Estimated by a model fitted to DFT

* Ag(100) (Fm-3m)/Ni3Si(100) (Pm-3m) stack: ML-r2SCAN+rVV10 work of separation 2.99 J/m²
* SrTiO3(100) (Pm-3m)/K2MgH4(001) (I4/mmm) stack: ML-r2SCAN+rVV10 work of separation 1.73 J/m²
* Al3Sc(111) on Y-ended YB2(0001) (aluminium diboride structure): ML-r2SCAN+rVV10 (remark: this method has passed no lab check, and failed one on pairs that react) work of separation 2.3 J/m²
* Ba2Nb5O9(001) (P4/mmm)/Cd(0001) (P63/mmc) stack: ML-r2SCAN+rVV10 work of separation 0.89 J/m²
* ScGe(111) (Cmcm)/HoTe(100) (Fm-3m) stack: ML-r2SCAN+rVV10 work of separation 1.28 J/m²
* Fe2B(001) (I4/mcm)/TiSi(210) (Pnma) stack: ML-r2SCAN+rVV10 work of separation 4.19 J/m²
* TaNi3(100) (Pmmn)/Mo5Si3(110) (I4/mcm) stack: ML-r2SCAN+rVV10 work of separation 4.46 J/m²
* YP(100) (Fm-3m)/ZrRu(100) (Pm-3m) stack: ML-r2SCAN+rVV10 work of separation 2.92 J/m²
* ScS(100) (Fm-3m)/HfO2(010) (Pbca) stack: ML-r2SCAN+rVV10 (remark: this method failed a lab check: work of separation) work of separation 2.03 J/m²
* Co2FeAl(111) (Fm-3m)/RuGe(100) (P213) stack: ML-r2SCAN+rVV10 (remark: this method failed a lab check: work of separation) work of separation 3.75 J/m²
* Pm-3m Ba3SnO(100) on Fd-3m NdPt2(100): ML-r2SCAN+rVV10 work of separation 2.38 J/m²
* SrZnF4(001) (I41/a)/Rh2O3(100) (Pbcn) stack: ML-r2SCAN+rVV10 work of separation 1.7 J/m²
* Pd7Se4(010) (P21212)/ThNi2(0001) (P6/mmm) stack: ML-r2SCAN+rVV10 work of separation 3.26 J/m²
* Pb(111) on B-ended Ta2B(001) (CuAl2 structure): ML-r2SCAN+rVV10 (remark: this method has passed no lab check, and failed one on pairs that react) work of separation 1.76 J/m²
* P4/mbm Nb3B2(100) on P63/mmc Co(10-10): ML-r2SCAN+rVV10 work of separation 4.46 J/m²
* Au(001) on BaO-ended BaZrO3(001) (cubic perovskite structure): ML-r2SCAN+rVV10 (remark: this method failed a lab check: a work of adhesion's change between two substrates) work of separation 0.85 J/m²
* Pm-3m Cu3Au(100) on Pm-3m ScAl3(100): ML-r2SCAN+rVV10 work of separation 3.38 J/m²
* Cs2HgO2(001) (I4/mmm)/SrTe(100) (Fm-3m) stack: ML-r2SCAN+rVV10 work of separation 0.19 J/m²
* TlCl(100) (Pm-3m)/Cs2PbCl6(100) (Fm-3m) stack: ML-r2SCAN+rVV10 work of separation 0.18 J/m²
* Fm-3m Co(100) on Pbam Ti9Se2(010): ML-r2SCAN+rVV10 work of separation 3.48 J/m²
* Cd(0001) (P63/mmc)/VB2(10-11) (P6/mmm) stack: ML-r2SCAN+rVV10 work of separation 1.48 J/m²
* WSi2(110) (I4/mmm)/IrO2(100) (P42/mnm) stack: ML-r2SCAN+rVV10 work of separation 3.42 J/m²
* Zr(0001) (P63/mmc)/OsSb2(010) (Pnnm) stack: ML-r2SCAN+rVV10 (remark: this method failed a lab check: work of separation) work of separation 3.22 J/m²
* CuTe(001) (Pmmn)/CaMg2Sb2(0001) (P-3m1) stack: ML-r2SCAN+rVV10 (remark: this method failed a lab check: work of separation) work of separation 0.45 J/m²